Learned estimates of DFT results for possibly hypothetical materials (not simulated directly)

Compound; Method; Remark; Elastic modulus (E) [GPa]
(ZrO2)0.87(BaO)0.13 glass; ML-r²SCAN+rVV10; a learned potential made the glass; 116
(In2O3)0.95(P2O5)0.05 glass; ML-r²SCAN+rVV10; a learned potential made the glass; 104
(Ta2O5)0.351(HfO2)0.365(TiO2)0.284 glass; ML-r²SCAN+rVV10; a learned potential made the glass; 108
glassy Co77Zr6B17 (at.%); ML-r2SCAN; "a learned potential made the glass; the modulus is about 15% above a fully relaxed glass's"; 167
Fe78H22 glass (at.%, ρ = 1.469 g/cm³); ML-r²SCAN+rVV10; a learned potential made the glass; 110
Si0.7Nb0.21Te0.09O1.009N0.731 glass; ML-r²SCAN+rVV10; a learned potential made the glass; 119
amorphous W92N8 at 2.248 g/cm³; ML-r²SCAN+rVV10; a learned potential made the glass; 260
amorphous As48H35N17 at 2.215 g/cm³; ML-r²SCAN+rVV10; a learned potential made the glass; 58
Ge20As21Se59 glass (at.%); ML-r²SCAN+rVV10; a learned potential made the glass; 16.2
(Bi2O3)0.667(GeO2)0.167(CaO)0.167 glass; ML-r²SCAN+rVV10; a learned potential made the glass; 43.7
glassy Mo84Co12Nb4 (at.%); ML-r2SCAN; "a learned potential made the glass; the modulus is about 15% above a fully relaxed glass's"; 164
amorphous Ge48Ni42Si10 oxide; ML-r²SCAN+rVV10; a learned potential made the glass; 72